Formula, Space group, Case, Functional, Remark, E_form (EF at midgap) [eV]
SnTa2O6, "R3m, #160", "Sn on the Ta site (Sn_Ta), under the most favorable growth conditions for the defect", ML-r2SCAN with HSE06 band edges, further charges may be stable, 0.54